# Properties predicted by machine learning for possibly hypothetical materials

Interstitial Na in ZrSn2O6 (P-31m) was studied in an ML model of the study of a defect (r²SCAN, against HSE06's band edges, with one trapped carrier's self-interaction removed) (remark: further charges may be stable), where its defect formation energy E<sub>f</sub> (E<sub>F</sub> at midgap, most favorable chemical potentials) equals 0.39 eV.
orthorhombic KNa<sub>2</sub>GaO<sub>3</sub> (Pnma) was studied in ML-r2SCAN meta-GGA, where its electron effective mass m* equals 0.39 m0.